crystal; space group; theory; conduction-band density-of-states effective mass [m_e]
In2SiSe3; P21/m; ML-r²SCAN+rVV10; 0.8
CaCr(VO4)2; P-3; ML-r²SCAN+U; 5
KNaCsI3; P1; ML-r²SCAN+rVV10; 0.3
Li4CaMg2Ge2N6; P-1; ML-r2SCAN meta-GGA; 0.4
SrGe4Te2Se5; R32; ML-r²SCAN+rVV10; 1.7
C9H12F2O4; P2_1; ML-r²SCAN+rVV10; 8
Na3Sr2NpS6; C2/m; ML-r²SCAN+rVV10; 7
Hg2GeO4; Fddd; ML-r2SCAN meta-GGA; 0.3
(B6H18N2)Br2; P-1; ML-r²SCAN+rVV10; 2.4
Tl2Hg3S4; C2/c; ML-r²SCAN+rVV10; 0.6
HgPu(PS4)2; C2/m; ML-r2SCAN meta-GGA; 10
KHgAlCl6; C2; ML-r²SCAN+rVV10; 0.9
C4H6N2O7SRa; P-1; ML-r²SCAN+rVV10; 10
CsInSnBr6; P312; ML-r²SCAN+rVV10; 0.9
KAgB2Br8; R-3; ML-r²SCAN+rVV10; 0.5
ThIrSb; F-43m; ML-r²SCAN+rVV10; 0.19
La4NS3Br3; P6_3mc; ML-r2SCAN meta-GGA; 8
NaEuPS4; I4_1/acd; ML-r2SCAN meta-GGA; 1.7
K3Sb2(AsO3)2F7; Cmc2_1; ML-r2SCAN meta-GGA; 2.4
Cu23CrO24; P-1; ML-r²SCAN+U; 3
CaDy2Si4O12; P1; ML-r²SCAN+U; 0.5
K2InGaSe4; C2/c; ML-r²SCAN+rVV10; 0.3
TaIrO4; P2_1/c; ML-r²SCAN+U; 2.0
MnZn3AgF11; R-3m; ML-r2SCAN meta-GGA; 5